Surrogate-model predictions

surrogate r2SCAN+rVV10 predicts that P42/mnm CoF2(100) on I4/mmm Ca4P2O(001) has a work of separation of 1.5 J/m^2. surrogate r2SCAN+rVV10 predicts that a film of Ba2ZnAs2(010) on SrSi6N8(100) has a work of separation of 1.7 J/m^2. surrogate r2SCAN+rVV10 predicts that Fm-3m SrS(100) on Fm-3m K2PtCl6(100) has a work of separation of 0.3 J/m^2. surrogate r2SCAN+rVV10 predicts that a film of Pd2Si(11-21) on LiCoO2(0001) (remark: this method failed a lab check: work of separation) has a work of separation of 1 J/m^2. surrogate r2SCAN+rVV10 predicts that P21/m ZrTe3(001) on C2/c ZrMo2O8(001) (remark: this method failed a lab check: work of separation) has a work of separation of 0.4 J/m^2. surrogate r2SCAN+rVV10 predicts that a film of Cu2HgGeS4(110) on As2Se3(010) has a work of separation of 0.4 J/m^2. surrogate r2SCAN+rVV10 predicts that a film of TaN(11-20) (P-6m2) on SiO2(101) (P4_12_12) (remark: this method failed a lab check: work of separation) has a work of separation of 2.7 J/m^2. surrogate r2SCAN+rVV10 gives a film of CuS(0001) on Zr2Ni(101) a work of separation of 4.5 J/m^2. surrogate r2SCAN+rVV10 predicts that a film of Pt(100) on Nb3Ge(110) has a work of separation of 6.1 J/m^2. surrogate r2SCAN+rVV10 gives Li(110) deposited on ScB2(10−11) (aluminium diboride structure) (remark: this method has passed no lab check, and failed one on pairs that react) a work of separation of 1.9 J/m^2. surrogate r2SCAN+rVV10 gives a film of Cs2S(100) on Ca3Ti2O7(100) a work of separation of 0.3 J/m^2. surrogate r2SCAN+rVV10 predicts that a film of TaB(111) on CoSn2(110) has a work of separation of 3 J/m^2. surrogate r2SCAN+rVV10 predicts that a film of FeCo(110) on Si(111) (remark: this method failed a lab check: work of separation) has a work of separation of 3.4 J/m^2. surrogate r2SCAN+rVV10 gives a film of KTbS2(10-14) on BaPbO3(001) a work of separation of 0.9 J/m^2. surrogate r2SCAN+rVV10 gives a film of ZrTe(11-20) on CuScO2(10-10) (remark: this method failed a lab check: work of separation) a work of separation of 1.1 J/m^2. surrogate r2SCAN+rVV10 gives a film of SrRuO3(010) on CaGeN2(001) (remark: this method failed a lab check: work of separation) a work of separation of 3 J/m^2. surrogate r2SCAN+rVV10 gives a film of rhombohedral Al2O3(01-12) on MgV2O6(001) a work of separation of 1.7 J/m^2. surrogate r2SCAN+rVV10 gives a film of YTaO4(010) on Ag2BaSnSe4(001) a work of separation of 0.6 J/m^2. surrogate r2SCAN+rVV10 predicts that a film of TiC(100) on Ba2ZrO4(001) (remark: this method failed a lab check: work of separation) has a work of separation of 1 J/m^2. surrogate r2SCAN+rVV10 predicts that a film of Ti3Al(0001) on SnS2(0001) (remark: this method failed a lab check: work of separation) has a work of separation of 3.2 J/m^2. surrogate r2SCAN+rVV10 predicts that Fm-3m YSb(100) on Fm-3m Au(100) has a work of separation of 1.7 J/m^2. surrogate r2SCAN+rVV10 predicts that a film of V(110) on Al(110) has a work of separation of 3.5 J/m^2. surrogate r2SCAN+rVV10 gives a film of SrTl(111) on Co2FeAl(100) a work of separation of 2.3 J/m^2. surrogate r2SCAN+rVV10 predicts that a film of PtSi(011) on BeSiN2(100) (remark: this method failed a lab check: work of separation) has a work of separation of 2.3 J/m^2. surrogate r2SCAN+rVV10 predicts that a film of LaMg(110) on Sb2AsS2(20-1) (remark: this method failed a lab check: work of separation) has a work of separation of 1.6 J/m^2. surrogate r2SCAN+rVV10 predicts that a film of CuSe2(010) on CuAl(001) has a work of separation of 1.7 J/m^2. surrogate r2SCAN+rVV10 gives a film of CoB(210) on TlInS2(10-12) (remark: this method failed a lab check: work of separation) a work of separation of 1.5 J/m^2. surrogate r2SCAN+rVV10 predicts that a film of SrCN2(01-12) on InOF(100) has a work of separation of 1.4 J/m^2. surrogate r2SCAN+rVV10 gives a film of ScRh3(100) on VTc(100) a work of separation of 5.7 J/m^2. surrogate r2SCAN+rVV10 gives a film of SnF4(001) on AlGaAs2(100) [zincblende (110)] a work of separation of 1.1 J/m^2. surrogate r2SCAN+rVV10 predicts that Cmcm ZrGe2(010) on Fd-3m YNi2(100) has a work of separation of 3.1 J/m^2. surrogate r2SCAN+rVV10 predicts that a film of MgSiN2(010) on ferroelectric orthorhombic ZrO2(110) has a work of separation of 2.4 J/m^2.